Approximate values from a learned model for known or invented materials (not simulated directly):

With ML-r²SCAN+rVV10 with HSE06 band edges, we obtain for Fm-3m PbS(111) on Fm-3m Cs2TeCl6(110) a valence band lineup (film measured from the substrate) of 2.74 eV.